Machine-learning estimates, not calculations

K(100) (Im-3m) covered by Nb5Te4(110) (I4/m); surrogate r2SCAN+rVV10; work of separation (WoS): 0.5 J/m²
4H SiC(11-20) covered by BeSe(100) (F-43m); surrogate r2SCAN+rVV10; work of separation (WoS): 1.8 J/m²
Pt2Te3(0001) (R-3m) covered by Cu3Sn(100) (Pmmn); surrogate r2SCAN+rVV10; work of separation (WoS): 0.7 J/m²
BaWO4(001) (I41/a) covered by MnGa(001) (P4/mmm); surrogate r2SCAN+rVV10 (remark: this method failed a lab check: work of separation); work of separation (WoS): 1 J/m²
Pd(111) (Fm-3m) covered by Ag2F(01-11) (P-3m1); surrogate r2SCAN+rVV10; work of separation (WoS): 2.1 J/m²
I-42d ZnSiAs2(101) on F-43m ZnSe(110); surrogate r2SCAN+rVV10; work of separation (WoS): 0.6 J/m²
ReB2(10−10)/Ru(0001) interface; surrogate r2SCAN+rVV10 (remark: this method has passed no lab check, and failed one on pairs that react); interfacial cleavage energy: 5.3 J/m²
Pt(111) on N-ended TaN(11−21) (ε-TaN structure); surrogate r2SCAN+rVV10 (remark: this method has passed no lab check, and failed one on pairs that react); interfacial cleavage energy: 3.3 J/m²
R-3m NaLuS2(0001) on F-43m GaAs(111)A; surrogate r2SCAN+rVV10; work of separation (WoS): 0.6 J/m²
RuAl(100) (Pm-3m) covered by Cu3Al(100) (Pmmn); surrogate r2SCAN+rVV10; work of separation (WoS): 4.2 J/m²
Pt2Si3(0001) (P63/mmc) covered by TaS3(10-1) (P21/m); surrogate r2SCAN+rVV10; work of separation (WoS): 0.8 J/m²
F-43m ZnTe(111)A on P-3m1 Ge2Sb2Te5(0001); surrogate r2SCAN+rVV10; work of separation (WoS): 0.3 J/m²
SrGd2O4(001) (Pnma) covered by SrTl(110) (Pm-3m); surrogate r2SCAN+rVV10 (remark: this method failed a lab check: work of separation); work of separation (WoS): 1 J/m²
PtSi(111)/Na(110) interface; surrogate r2SCAN+rVV10 (remark: this method has passed no lab check, and failed one on pairs that react); interfacial cleavage energy: 1.7 J/m²
ZrSiO4(100) (I41/amd) covered by ZrPtGe(001) (Pnma); surrogate r2SCAN+rVV10 (remark: this method failed a lab check: work of separation); work of separation (WoS): 1 J/m²
Mo2N(101)/Pb(001) interface; surrogate r2SCAN+rVV10 (remark: this method has passed no lab check, and failed one on pairs that react); interfacial cleavage energy: 1.7 J/m²
LaMg(110) (Pm-3m) covered by YNi2(110) (Fd-3m); surrogate r2SCAN+rVV10; work of separation (WoS): 2.9 J/m²
Ni3C(11-23) (R-3c) covered by YSi2(11-20) (P6/mmm); surrogate r2SCAN+rVV10; work of separation (WoS): 3.3 J/m²
Ba5Sb4(100) (Cmce) covered by Cu(100) (Fm-3m); surrogate r2SCAN+rVV10 (remark: this method failed a lab check: work of separation); work of separation (WoS): 1.6 J/m²
TaN(10-10) (P-6m2) covered by PdSi(111) (Pnma); surrogate r2SCAN+rVV10; work of separation (WoS): 1.8 J/m²
ZrSe3(001) (P21/m) covered by Ti2AlC(0001) (P63/mmc); surrogate r2SCAN+rVV10 (remark: this method failed a lab check: work of separation); work of separation (WoS): 3.1 J/m²
Fm-3m Co(111) on Im-3m Mo(110); surrogate r2SCAN+rVV10; work of separation (WoS): 5.2 J/m²
CuPd(110) on Ta3N5(011) (pseudobrookite structure); surrogate r2SCAN+rVV10 (remark: this method failed its lab check); interfacial cleavage energy: 1.8 J/m²
AgYTe2(001) (P-421m) covered by TbHg(100) (Pm-3m); surrogate r2SCAN+rVV10 (remark: this method failed a lab check: work of separation); work of separation (WoS): 1.7 J/m²